| Compound | Space group | Functional | Shear modulus [GPa] |
|---|---|---|---|
| Ir2NiSc4 | No. 166 | ML-r2SCAN meta-GGA | 48.8 |
| Cr3GaC | Cmcm | ML-r2SCAN meta-GGA | 97 |